Machine-learning estimates, not calculations

ML-estimated r²SCAN+rVV10 predicts that BaZnF4 (010) on top of K2SnCl6 (110) has a work of separation of 0.2 J/m².